Estimated by a model fitted to DFT

The Mo–In complex (Mo_Ga–In_Ga) in wurtzite GaN (P6₃mc, No. 186) was studied in ML-HSE06 hybrid DFT, where its binding energy (positive if they attract) (In_Ga(0) + Mo_Ga(0) → In_Ga–Mo_Ga(0)) equals 0.05 eV.
Within surrogate HSE06 hybrid DFT, Ca on In's site next to a vacancy of Ga in CuAu-I ordered InGaAs2 (P-4m2) (an ordered alloy) is found to have a binding energy (positive if they attract) (Ca_In(-1) + v_Ga(-1) + 2 h⁺ → Ca_In–v_Ga(0)) of 0.4 eV.
Within ML-predicted HSE06 hybrid DFT, the H–Ag complex (Hᵢ–Ag_Zn) in zincblende ZnSe (F4̄3m, No. 216) is found to have a binding energy (positive if they attract) (Ag_Zn(-1) + H_i(+1) → Ag_Zn–H_i(0)) of 0.91 eV.
The vacancy–Cl complex (V_B–Cl_N) in hexagonal BN was studied in ML-estimated HSE06 hybrid DFT, where its binding energy (positive if they attract) (between neutral defects) equals 8.95 eV.
The Cu–F complex (Cuᵢ–F_O) in sapphire (Al₂O₃) was studied in ML-estimated HSE06 hybrid DFT, where its binding energy (positive if they attract) (F_O(+1) + Cu_i(+3) → F_O–Cu_i(+4)) equals -1.16 eV.
The C–Mn complex (Cᵢ–Mn_Zr) in ZrHfO₄ (Pc, No. 7) (ordered alloy structure) was studied in ML-predicted HSE06 hybrid DFT (remark: shallow levels aren't counted), where its transition level above valence band (-3/-4) equals 4.32 eV.
Within estimated HSE06 hybrid DFT, interstitial F next to interstitial vanadium (V, which isn't a vacancy) in diamond-cubic Ge (Fd-3m) (remark: shallow levels aren't counted) is found to have a transition level above valence band (+1/0) of 0.45 eV.
The Li–Ga complex (Liᵢ–Ga_In) in bixbyite In₂O₃ was studied in ML-HSE06 hybrid DFT, where its binding energy (positive if they attract) (Fermi level at the host's own trapped hole's level) equals 0.08 eV.
Within ML-HSE06 hybrid DFT, Na on Si's site next to Ta on Si's site in Si2N2O (Cmc21) (remark: shallow levels aren't counted) is found to have a transition level above valence band (+2/+1) of 0.12 eV.
Nᵢ migration in rhombohedral YOF (R3̄m, No. 166) (charge state +1) was studied in estimated HSE06 hybrid DFT, where its migration barrier equals 1.62 eV.
Within estimated r2SCAN meta-GGA, Auᵢ migration in β-Ga₂O₃ (C2/m, No. 12) (charge state +2) is found to have a migration barrier of 0.66 eV.
Within ML-HSE06 hybrid DFT, the Cu–C complex (Cu_Zn–C_Zn) in B4 ZnO is found to have a binding energy (positive if they attract) (C_Zn(+2) + Cu_Zn(0) → C_Zn–Cu_Zn(+2)) of 0.51 eV.
The H–Ag complex (Hᵢ–Ag_Cu) in cuprite (Cu₂O) was studied in ML-estimated HSE06 hybrid DFT, where its binding energy (positive if they attract) (Ag_Cu(0) + H_i(+1) → Ag_Cu–H_i(+1)) equals 0.33 eV.
Sr on Al's site next to a vacancy of Al in wurtzite AlN (P63mc) was studied in ML-HSE06 hybrid DFT, where its binding energy (positive if they attract) (between neutral defects) equals 2.05 eV.
The K–Ga complex (K_C–Ga_Si) in 4H-SiC (P6₃mc, No. 186) was studied in estimated HSE06 hybrid DFT, where its binding energy (positive if they attract) (Ga_Si(-1) + K_C(-2) → Ga_Si–K_C(-3)) equals -0.62 eV.
Within surrogate HSE06 hybrid DFT, the Si–Si complex (Si_O–Si_Hf) in monoclinic HfO₂ is found to have a binding energy (positive if they attract) (Si_Hf(0) + Si_O(+2) → Si_Hf–Si_O(+2)) of 3.35 eV.